Learned estimates of DFT results:

1. LuAgGe (space group F-43m), temp. 300 K: ML-r2SCAN median free path (heat carriers) 85 nm
2. KY(NH2)4 (space group C2/c), temp. 300 K: ML-r2SCAN median free path (heat carriers) 8.3 nm
3. KLaW2O8 (space group C2/m), at 300 K: ML-r2SCAN median free path (heat carriers) 16.6 nm
4. ordered NaInTe0.5Se0.5S (space group C2), temp. 300 K: ML-r2SCAN median free path (heat carriers) 17.3 nm
5. AgMgZnF5 (space group C2/c), temp. 300 K: ML-r2SCAN median free path (heat carriers) 4.4 nm
6. Li2Te3PdPt3Cl10 (space group P4/mmm), at 300 K: ML-r²SCAN+rVV10 median free path (heat carriers) 24.6 nm
7. Cs2TiO3 (space group Fddd), temp. 300 K: ML-r2SCAN median free path (heat carriers) 2.82 nm
8. ZrSi2O6 (space group Cm), temp. 300 K: ML-r2SCAN median free path (heat carriers) 21.5 nm
9. La2Sn2O7 (space group Fd-3m), at 300 K: ML-r2SCAN median free path (heat carriers) 106 nm
10. KCdAgS2 (space group Cmme), temp. 300 K: ML-r²SCAN+rVV10 median free path (heat carriers) 4.2 nm
11. Ca2SnI6 (space group P-31m), temp. 300 K: ML-r²SCAN+rVV10 median free path (heat carriers) 11.6 nm
12. γ-AlH3, temp. 300 K: ML-r2SCAN median free path (heat carriers) 64 nm
13. ZnSnAsP (space group I212121), temp. 300 K: ML-r²SCAN+rVV10 median free path (heat carriers) 377 nm
14. LaScO3 (space group Pnma), temp. 300 K: ML-r2SCAN median free path (heat carriers) 68 nm
15. YF3 (space group P63/m), temp. 300 K: ML-r2SCAN median free path (heat carriers) 21.2 nm
16. CuZn2GaS4 (space group I-42m), temp. 300 K: ML-r2SCAN median free path (heat carriers) 271 nm
17. MnAl2MoO8 (space group Cmmm), at 300 K: ML-r²SCAN+U median free path (heat carriers) 25.2 nm
18. Mg8B5N10Br (space group Imma), temp. 300 K: ML-r2SCAN median free path (heat carriers) 36.0 nm
19. ordered GaSb0.25P0.75 (space group Pmn21), temp. 300 K: ML-r²SCAN+rVV10 median free path (heat carriers) 437 nm
20. NaZnN (space group Imma), temp. 300 K: ML-r2SCAN median free path (heat carriers) 19.9 nm
21. Ca5ZnSe6 (space group C2/m), temp. 300 K: ML-r2SCAN median free path (heat carriers) 11.2 nm
22. PbLiIO6 (space group P-6), temp. 300 K: ML-r2SCAN median free path (heat carriers) 31.9 nm
23. Ba2CrO(PO4)2 (space group C2/c), temp. 300 K: ML-r²SCAN+U median free path (heat carriers) 8.1 nm
24. K2La2Al2S13 (space group P1), temp. 300 K: ML-r²SCAN+rVV10 median free path (heat carriers) 15.5 nm